MgCa2O3 (Cmc21) by ML-r2SCAN => high-frequency polarizability α_∞ 8.2 Å³ per formula unit
monoclinic BaSCNF (No. 11) by ML-r2SCAN => high-frequency polarizability α_∞ 9.8 Å³ per formula unit
hexagonal Pb₅P₃O₁₂Br (No. 176) by ML-HSE06 => high-frequency polarizability α_∞ 38.7 Å³ per formula unit
monoclinic SnCs₂Ge₂S₅ (No. 12) by ML-HSE06 => high-frequency polarizability α_∞ 42.4 Å³ per formula unit
orthorhombic ZnCu₂GeTe₂S₂ (No. 62) by ML-HSE06 => high-frequency polarizability α_∞ 30.9 Å³ per formula unit
orthorhombic Bi₃PO₇ (No. 20) by ML-HSE06 => high-frequency polarizability α_∞ 20.7 Å³ per formula unit
NaMgSnPS (P63mc) by ML-r2SCAN and r2SCAN+rVV10 => high-frequency polarizability α_∞ 17.9 Å³ per formula unit
rhombohedral ZnHgSe₂ (No. 160) by ML-r2SCAN and r2SCAN+rVV10 => high-frequency polarizability α_∞ 17.8 Å³ per formula unit
cubic Li₆AsS₅I (No. 198) by ML-r2SCAN => high-frequency polarizability α_∞ 32.1 Å³ per formula unit
Ba2Ga2O5 (Ima2) by ML-HSE06 => high-frequency polarizability α_∞ 15.1 Å³ per formula unit
tetragonal NiK₃H₅ (No. 127) by ML-r2SCAN => high-frequency polarizability α_∞ 14.0 Å³ per formula unit
monoclinic Mn₂MgCa₃O₈ (No. 13) by ML-HSE06 => high-frequency polarizability α_∞ 20.6 Å³ per formula unit